Machine-learning estimates, not calculations

ThO2(111) covered by Pt(001)
functional: ML-predicted r²SCAN+rVV10
remark: this method failed a lab check: a work of adhesion's change between two substrates
work of separation: 1.49 J/m²

Ni3P(110) (I-4)/NbAu2(11-20) (P6/mmm) interface
functional: ML-predicted r²SCAN+rVV10
work of separation: 3.17 J/m²

Fm-3m Ac(111) on P212121 BaSiO3(001)
functional: ML-predicted r²SCAN+rVV10
remark: this method failed a lab check: work of separation
work of separation: 0.79 J/m²

NbPd3(101) (I4/mmm)/Ba3SiO5(112) (I4/mcm) interface
functional: ML-predicted r²SCAN+rVV10
remark: this method failed a lab check: work of separation
work of separation: 0.67 J/m²

SnSe(100) (Pnma)/Ag2GeO3(010) (P212121) interface
functional: ML-predicted r²SCAN+rVV10
work of separation: 0.85 J/m²

Fm-3m PtIn2(110) on Im-3m Cs(100)
functional: ML-predicted r²SCAN+rVV10
work of separation: 0.99 J/m²

Fm-3m Ir(111) on Cmcm TlI(010)
functional: ML-predicted r²SCAN+rVV10
remark: this method failed a lab check: work of separation
work of separation: 1.03 J/m²

P3121 BaZnO2(01-12) on F-43m ScNiSb(100)
functional: ML-predicted r²SCAN+rVV10
work of separation: 1.79 J/m²

Pnnm CuSe2(001) on P-3m1 ThCu2P2(10-11)
functional: ML-predicted r²SCAN+rVV10
remark: this method failed a lab check: work of separation
work of separation: 1.14 J/m²

NaYS2(0001) (R-3m)/BiI3(0001) (R-3) interface
functional: ML-predicted r²SCAN+rVV10
work of separation: 0.35 J/m²

YPd3(100) (Pm-3m)/SrSe(100) (Fm-3m) interface
functional: ML-predicted r²SCAN+rVV10
remark: this method failed a lab check: work of separation
work of separation: 1.27 J/m²

P63/mmc Ti2InN(10-10) on Pnma Ni2Si(001)
functional: ML-predicted r²SCAN+rVV10
work of separation: 2.56 J/m²